Estimated by a model fitted to DFT

Fd-3m MgCu2(110) on F-43m AlAs(110) | estimated r²SCAN+rVV10 (remark: this method failed a lab check: work of separation) | interface separation energy 1.74 J m-2
cubic CoSi2 (110) with a tetragonal MoO2 (100) overlayer | estimated r²SCAN+rVV10 | interface separation energy 1.9 J m-2
L12 VRh3 (100) with a cubic TiC (100) overlayer | estimated r²SCAN+rVV10 | interface separation energy 3.99 J m-2
cubic NdSe (100) with a D0a Cu3Al (021) overlayer | estimated r²SCAN+rVV10 | interface separation energy 1.79 J m-2
trigonal La2O2S (0001) with a face-centered cubic Au (100) overlayer | estimated r²SCAN+rVV10 (remark: this method failed a lab check: work of separation) | interface separation energy 0.85 J m-2
tetragonal MgF2 (100) with a trigonal HfS2 (0001) overlayer | estimated r²SCAN+rVV10 | interface separation energy 0.22 J m-2
I4/mmm HfH2(101) on I-43d Y2C3(110) | estimated r²SCAN+rVV10 | interface separation energy 1.72 J m-2
tetragonal CuAlSe2 (101) with a cubic ScAl3 (110) overlayer | estimated r²SCAN+rVV10 (remark: this method failed a lab check: work of separation) | interface separation energy 1.5 J m-2